Estimated by a model fitted to DFT

- Nb3Sn(100) [Pm-3n]/Mg(0001) [P6_3/mmc] interface: ML-predicted r2SCAN+rVV10 work of separation 2.1 J/m²
- ScPt(110) [Pm-3m]/ZrS3(001) [P2_1/m] interface: ML-predicted r2SCAN+rVV10 (remark: this method failed a lab check: work of separation) work of separation 1.5 J/m²
- BaSnO3(100) [Pm-3m]/Ag2O(100) [Pn-3m] interface: ML-predicted r2SCAN+rVV10 work of separation 1.9 J/m²
- PtGe2(110) [Pnnm]/TaN(10-11) [P-6m2] interface: ML-predicted r2SCAN+rVV10 work of separation 3.1 J/m²